Estimates, from a fitted model

# ML-estimated Debye temperature Θ_D [K]; ML-estimated melting point [kelvin]; ML-estimated Young modulus [GPa]
DyMnGa is 288, 1470, 115
Ti0.57Ta0.43 (P6/mmm) is 243, 1874, 120
Mg2Ge2As2OF2 is 301, 1087, 77
Zr0.2Ta0.8 is 232, 2657, 138
LaPdIn3 is 210, 1278, 82
La0.26Co0.74 (Im-3m) is 218, 1295, 76
SrRuIn3 is 225, 1213, 92
NbB2Ru2 is 507, 2181, 381
Mo2.69Re2.31Si3 is 377, 2313, 327
Ni17Se15 is 291, 1224, 102
AlN5Sn2 is 561, 1440, 270
NbGaZr is 333, 1930, 179
Lu0.68Sc0.32MnGe is 319, 1679, 148
SiMn2 is 554, 1528, 249
SrMn4Al8 is 465, 1443, 152
HfPtGe3 is 284, 1391, 155
Ti2Si0.8Sn0.2 is 513, 2127, 219
PrNi2Ge0.43P1.57 is 403, 1724, 188
TiZn1.34Ga1.66 is 417, 1349, 180
Ba5CrN4.85O0.15 is 200, 1306, 44.3
K3V2AgS3O4 is 233, 937, 31.7
V0.05Nb0.95 (Im-3m) is 271, 2505, 91
Al2CuH is 459, 871, 125
Tb2Fe2C3 is 396, 1835, 170
La(MnPd)2 is 201, 1362, 75
GaNiP is 382, 1165, 155
DyTb4Fe3O12 is 452, 2014, 202
SrB2Ru2 is 366, 1830, 170
Pt7Au is 234, 1776, 177
Sr3MgON2 is 386, 1562, 115
SrAl0.84Ga0.16Ge is 272, 1330, 82
ZrIrB is 360, 2258, 252